Machine-learning estimates, not calculations

ML-predicted r2SCAN+rVV10 run on LaRh(111)/CoGe2(110) interface finished: interface separation energy = 2.65 J m⁻²
ML-predicted r2SCAN+rVV10 run on RuAl(110)/ScAl3(110) interface finished: interface separation energy = 4.07 J m⁻²
ML-predicted r2SCAN+rVV10 run on Ir(111)/NbN(001) interface (remark: this method has passed no lab check, and failed one on pairs that react) finished: work of interfacial separation per unit area = 3.76 J m⁻²
ML-predicted r2SCAN+rVV10 run on Cu2GeTe3(121)/trigonal SiO2(01-11) interface (remark: this method failed a lab check: work of separation) finished: interface separation energy = 0.88 J m⁻²
ML-predicted r2SCAN+rVV10 run on NiTe2(0001)/Cr3C2(001) interface finished: interface separation energy = 2.25 J m⁻²
ML-predicted r2SCAN+rVV10 run on P63mc Ru7B3(0001) on Fm-3m Co(111) finished: interface separation energy = 4.67 J m⁻²
ML-predicted r2SCAN+rVV10 run on Fd-3m LiGa(110) on Pnma Ni3B(011) finished: interface separation energy = 3.08 J m⁻²
ML-predicted r2SCAN+rVV10 run on MoB(001)/Cr3C2(001) interface finished: interface separation energy = 5.08 J m⁻²
ML-predicted r2SCAN+rVV10 run on RhSi(100)/HfGeO4(001) interface (remark: this method failed a lab check: work of separation) finished: interface separation energy = 1.08 J m⁻²
ML-predicted r2SCAN+rVV10 run on AlGaAs2(100) [zincblende (110)]/TlAlF4(001) interface finished: interface separation energy = 0.19 J m⁻²
ML-predicted r2SCAN+rVV10 run on Yb(100)/KDyS2(10-14) interface (remark: this method failed a lab check: work of separation) finished: interface separation energy = 1.09 J m⁻²
ML-predicted r2SCAN+rVV10 run on HfIr3(110)/cubic C(100) interface (remark: this method failed a lab check: work of separation) finished: interface separation energy = 5.02 J m⁻²
ML-predicted r2SCAN+rVV10 run on Fd-3m ScNi2(100) on Fd-3m PrPt2(100) finished: interface separation energy = 3.6 J m⁻²
ML-predicted r2SCAN+rVV10 run on Sr2Ru3O10(100)/MoP(10-11) interface finished: interface separation energy = 2.1 J m⁻²
ML-predicted r2SCAN+rVV10 run on Cu3Au(100)/VIr3(110) interface finished: interface separation energy = 4.08 J m⁻²
ML-predicted r2SCAN+rVV10 run on Sb2Te(0001)/LaBO3(011) interface (remark: this method failed a lab check: work of separation) finished: interface separation energy = 0.29 J m⁻²